Predictions of a model fitted to DFT

Compound; Symmetry; System; Method; Remark; Result
Nb3Y3Sb2; Pmm2; -; ML-r2SCAN; -; bulk modulus 93 GPa
Al–Si–Y–O glass (23.2 at.% Al, 13.1 at.% Si, 1.1 at.% Y and 62.6 at.% O); -; -; ML-r2SCAN; a learned potential made the glass; formation energy -3.06 eV/atom
Zr3Be4Al8SnN16; I-42m; Al on N's site; ML-HSE06; further charges may be stable; transition level above valence band (+1/0) 3.01 eV
C15H13N3; P-1; -; ML-r2SCAN+rVV10; -; energy of formation 0.04 eV per atom
GeSbTe glass (atomic ratio Ge:Sb:Te = 36:23:41); -; -; ML-r2SCAN with HSE06's shift; "a learned potential made the glass; this method failed a lab check"; estimated Tauc gap 0.35 eV
In0.5Al0.1875Ga0.3125As/InAs on CdS0.5Se0.5(001); -; -; ML-HSE06 + SOC; this method failed a lab check; hole barrier from the first layer into the second -0.12 eV
Ba2Mg3Pt2; C2/m; (30-1) surface; ML-r2SCAN; -; surface energy 0.63 J/m²
YPd3/Si(111) interface, with Te segregation; -; -; ML-r2SCAN with HSE06 band edges; this method failed a lab check; electron barrier 0.45 eV
amorphous B0.6La0.4O1.5 on GaN; -; -; ML-r2SCAN with hybrid band edges; "a learned potential made the glass; this method failed a lab check"; electron barrier 2.97 eV
Co4Ni15OsSn20; R-3m; -; ML-PBEsol; -; shear modulus 61 GPa
Cu2Zn5MnSr; P6/mmm; -; ML-r2SCAN; -; energy of formation -0.13 eV per atom
B14H21TeO3; P2_1; -; ML-HSE06; -; estimated band gap 4.21 eV